Machine-learning estimates, not calculations

Within estimated r2SCAN+rVV10, F-43m LiZnN(110) on Pmc21 ScAlN2(010) [wurtzite (10-10)] is found to have an interface separation energy of 2.29 J/m2.

Within estimated r2SCAN+rVV10, tetragonal Hf3Si2(110) on a cubic LaCd(111) substrate is found to have an interface separation energy of 2.86 J/m2.

cementite-type Cr3C(001) on an orthorhombic ScAlN2(010) [wurtzite (10-10)] substrate was studied in estimated r2SCAN+rVV10 (remark: this method failed a lab check: work of separation), where its interface separation energy equals 3.76 J/m2.

monoclinic CaGa4O7(100) on a tetragonal ZnF2(101) substrate was studied in estimated r2SCAN+rVV10, where its interface separation energy equals 1.5 J/m2.

body-centered cubic Na(100) on a cubic ScAl3(110) substrate was studied in estimated r2SCAN+rVV10, where its interface separation energy equals 0.89 J/m2.

Within estimated r2SCAN+rVV10, tetragonal Cr5B3(112) on a tetragonal Ta2Si(101) substrate is found to have an interface separation energy of 5.02 J/m2.

Within estimated r2SCAN+rVV10, tetragonal Hf2Si(001) on a cubic Laves phase YRh2(111) substrate is found to have an interface separation energy of 4.01 J/m2.

Within estimated r2SCAN+rVV10, body-centered cubic Mo(100) on a cubic CdTe(110) substrate (remark: this method failed a lab check: work of separation) is found to have an interface separation energy of 2.1 J/m2.